Estimates for ideal, clean interfaces

P6<sub>3</sub>/mmc Zn(0001)/P4/mmm CuAu(110) | ML-r²SCAN+rVV10 | interface separation energy 2.25 J/m2
Fm-3m TiC(100) on Fm-3m Na2Se(110) | ML-r²SCAN+rVV10 (remark: this method failed a lab check: work of separation) | interface separation energy 0.45 J/m2
I-42d CuAlS2(101) on Fm-3m TbN(100) | ML-r²SCAN+rVV10 | interface separation energy 0.93 J/m2
I-42d CuGaSe<sub>2</sub>(101)/P-62m SrAs(10-10) | ML-r²SCAN+rVV10 | interface separation energy 1.04 J/m2
Pm-3m MgAg(100)/I-42m Zr<sub>3</sub>GeO<sub>8</sub>(001) | ML-r²SCAN+rVV10 (remark: this method failed a lab check: work of separation) | interface separation energy 1.49 J/m2
Fm-3m Co(100) on I-4 Zr3Te(100) | ML-r²SCAN+rVV10 | interface separation energy 3.35 J/m2
R-3m PtCoO<sub>2</sub>(01-12)/Fdd2 Au<sub>2</sub>O<sub>3</sub>(110) | ML-r²SCAN+rVV10 (remark: this method failed a lab check: work of separation) | interface separation energy 1.81 J/m2
P2<sub>1</sub>3 CoSi(100)/P-3m1 HfS<sub>2</sub>(0001) | ML-r²SCAN+rVV10 (remark: this method failed a lab check: work of separation) | interface separation energy 0.85 J/m2
Fm-3m HoTe(100)/P4/mmm SrNb<sub>4</sub>O<sub>6</sub>(001) | ML-r²SCAN+rVV10 | interface separation energy 1.67 J/m2
P-6m2 LiPd(0001)/P6<sub>3</sub>mc GaN(0001)A | ML-r²SCAN+rVV10 (remark: this method failed a lab check: work of separation) | interface separation energy 3.5 J/m2
R-3m LiPb(01-12)/P3<sub>2</sub>21 SiO<sub>2</sub>(01-11) | ML-r²SCAN+rVV10 (remark: this method failed a lab check: work of separation) | interface separation energy 1.49 J/m2
Fm-3m SrTe(100)/Fm-3m KF(100) | ML-r²SCAN+rVV10 | interface separation energy 0.33 J/m2
fluorite-structured ThO<sub>2</sub>(110) with a Pt(111) overlayer | ML-r²SCAN+rVV10 (remark: this method failed a lab check: a work of adhesion's change between two substrates) | work of interfacial separation per unit area 1.33 J/m2
Fm-3m ScS(100) on Fd-3m Bi2Ir2O7(100) | ML-r²SCAN+rVV10 | interface separation energy 2.72 J/m2
P4<sub>2</sub>/mnm RuO<sub>2</sub>(110)/F-43m AlSb(100) | ML-r²SCAN+rVV10 (remark: this method failed a lab check: work of separation) | interface separation energy 2.38 J/m2
Pt(001) on ZrN(110) (rock salt structure) | ML-r²SCAN+rVV10 (remark: this method has passed no lab check, and failed one on pairs that react) | work of interfacial separation per unit area 4.69 J/m2
Pnnm CrB<sub>4</sub>(100)/I4/mmm NbPd<sub>3</sub>(001) | ML-r²SCAN+rVV10 | interface separation energy 5.89 J/m2
Im-3m Ta(110)/P6<sub>3</sub>mc CdBr<sub>2</sub>(0001) [4H polytype] | ML-r²SCAN+rVV10 (remark: this method failed a lab check: work of separation) | interface separation energy 0.73 J/m2
R-3m BaSiF<sub>6</sub>(11-20)/P-1 Fe<sub>3</sub>Al<sub>2</sub>Si<sub>3</sub>(001) | ML-r²SCAN+rVV10 | interface separation energy 0.7 J/m2
Cmcm CaAg(001)/P-42m AgIn<sub>5</sub>Se<sub>8</sub>(001) | ML-r²SCAN+rVV10 (remark: this method failed a lab check: work of separation) | interface separation energy 1.53 J/m2
Fm-3m Pd(100)/I4<sub>1</sub>/a SrZnF<sub>4</sub>(001) | ML-r²SCAN+rVV10 (remark: this method failed a lab check: work of separation) | interface separation energy 0.59 J/m2
P6<sub>3</sub>/mmc Co(10-11)/I4<sub>1</sub>/amd YSi<sub>2</sub>(101) | ML-r²SCAN+rVV10 | interface separation energy 3.7 J/m2
Pnma Nb<sub>2</sub>C(100)/P-62m TaN(11-20) | ML-r²SCAN+rVV10 | interface separation energy 3.28 J/m2
AgMg(110) on HfO2(101) (tetragonal zirconia structure) | ML-r²SCAN+rVV10 (remark: this method failed a lab check: a work of adhesion's change between two substrates) | work of interfacial separation per unit area 0.97 J/m2